# Predictions of a model fitted to DFT for possibly hypothetical materials

## C1 Ga3 N3 Si1 (#6)
ML-DFT (r2SCAN) results
isotopically pure average lattice thermal conductivity at 300 K (r2SCAN, BTE): 153 W/m-K

## Ba1 Be1 O2 (#19), temperature: 300
ML-DFT (r2SCAN) results
isotopically pure average lattice thermal conductivity at 300 K (r2SCAN, BTE): 2.1 W/m-K

## MgAl2TiAs4 (I-42m), temperature: 300
ML-DFT (r2SCAN) results
isotopically pure average lattice thermal conductivity at 300 K (r2SCAN, BTE): 23 W/m-K

## Al1 Ge7 P2 S1 (#11), temperature: 300
ML-DFT (r2SCAN) results
isotopically pure average lattice thermal conductivity at 300 K (r2SCAN, BTE): 14 W/m-K

## La1 Mg2 O12 Si2 Y3 (#19), at T = 300 K
ML-DFT (r2SCAN) results
phonon thermal conductivity of the isotopically pure crystal: 2.9 W/m-K

## Mo1 Ni1 O4 (#63), at T = 300 K
ML-DFT (r2SCAN) results
phonon thermal conductivity of the isotopically pure crystal: 10 W/m-K

## Cd1 Cu2 Ge1 Se2 Te2 (#5)
ML-r2SCAN+rVV10 results
isotopically pure average lattice thermal conductivity at 300 K (r2SCAN, BTE): 4 W/m-K

## Ge1 Mn1 O4 (#12), at T = 300 K
ML-r2SCAN+U results
phonon thermal conductivity of the isotopically pure crystal: 52 W/m-K

## Cu9 O16 P1 Zn9 (#26), at T = 300 K
ML-DFT (r2SCAN) results
phonon thermal conductivity of the isotopically pure crystal: 5 W/m-K

## Ni4 Sb4 Th3 (#121), temperature: 300
ML-r2SCAN+rVV10 results
isotopically pure average lattice thermal conductivity at 300 K (r2SCAN, BTE): 2.6 W/m-K

## Se1 Sn1 Te1 (#14)
ML-r2SCAN+rVV10 results
isotopically pure average lattice thermal conductivity at 300 K (r2SCAN, BTE): 0.8 W/m-K

## Ca2 O6 Pr1 Sb1 (#14)
ML-DFT (r2SCAN) results
isotopically pure average lattice thermal conductivity at 300 K (r2SCAN, BTE): 2.4 W/m-K

## K1 O3 Ta1 (#2), at T = 300 K
ML-DFT (r2SCAN) results
phonon thermal conductivity of the isotopically pure crystal: 1.6 W/m-K

## Fe1 In1 La2 O6 (#12)
ML-r2SCAN+rVV10 results
isotopically pure average lattice thermal conductivity at 300 K (r2SCAN, BTE): 4 W/m-K

## C$_{12}$H$_{15}$NO$_{4}$ (#2), at T = 300 K
ML-DFT (r2SCAN) results
phonon thermal conductivity of the isotopically pure crystal: 1.5 W/m-K

## Au4 Ge19 Pb2 Rb2 (#13), temperature: 300
ML-DFT (r2SCAN) results
isotopically pure average lattice thermal conductivity at 300 K (r2SCAN, BTE): 1.0 W/m-K